These calculated values have been blurred a little, so none is exact.

Evaluating the formation energy ΔE_f per vacancy for vacancy-mediated Mo diffusion on the Nb sublattice in bcc niobium (Im-3m, #229) with approximate r²SCAN gives 2.8 eV.
In this work, the E_seg (relative to bulk In0.5Al0.5As) for a substitutional N impurity (As or P site) at the In0.5Al0.5As/InP(001) interface (impurity sheet density 1.43×10¹⁴ cm⁻²) at the approximate r²SCAN level is about 0.3 eV.
System: a Σ13(510) grain boundary in Cu with C in hole 1 and O for its roomy atom and its tight atom taken out; functional: approximate r²SCAN; segregation energy per defect: about -1.51 eV.
The predicted ideal work of separation with unrelaxed surfaces for crystalline MoPt on amorphous Al2O3 with 7 O/nm² between them (remark: a learned potential made the glass), using approximate r²SCAN, is about 2.12 J/m2.
With the approximate HSE06 functional, the complex binding energy (neutral defects, positive if bound) for the complex formed by a H interstitial and C on the Si site in β-silicon nitride works out to 2.06 eV.
